1. Sc3VBa2P6O24 [R3]: ML-r²SCAN+U volume scaling exponent of the magnetic moment 0.2
2. Y2MnN3 [Immm]: ML-r²SCAN volume scaling exponent of the magnetic moment 0.6
3. LuGdO3 [Pnma]: ML-r²SCAN+U volume scaling exponent of the magnetic moment 0.0
4. Pd4Cu3As [I4/mmm]: ML-r²SCAN volume scaling exponent of the magnetic moment 2.1
5. Na3FeN2 [Ibam]: ML-r²SCAN volume scaling exponent of the magnetic moment 0.3
6. MnGe2F6 [C2/c]: ML-r²SCAN+U volume scaling exponent of the magnetic moment 0.0
7. RuCuSeO6 [C2/c]: ML-r²SCAN volume scaling exponent of the magnetic moment 0.1
8. AuV12Si3 [Pmmm]: ML-r²SCAN volume scaling exponent of the magnetic moment 8.1
9. AgCu3Co6V2F24 [Cmcm]: ML-r²SCAN+U volume scaling exponent of the magnetic moment 0.0
10. GaMn3Hf2 [P63/mmc]: ML-r²SCAN volume scaling exponent of the magnetic moment 1.5
11. Ti2V3Fe21Cu3 [P4/mmm]: ML-r²SCAN volume scaling exponent of the magnetic moment 0.9
12. ZnInVO4 [C2/m]: ML-r²SCAN+U volume scaling exponent of the magnetic moment 0.2
13. CoPrO3 [Pnma]: ML-r²SCAN+U (remark: 4f moments left out) volume scaling exponent of the magnetic moment 0.3
14. Ni3HfNa2Fr3F15 [P21/c]: ML-r²SCAN volume scaling exponent of the magnetic moment 0.0
15. FeMo3As2O12 [Pna21]: ML-r²SCAN+U volume scaling exponent of the magnetic moment 0.0
16. Ni3Sr2Ge5 [Ibam]: ML-r²SCAN volume scaling exponent of the magnetic moment 2.5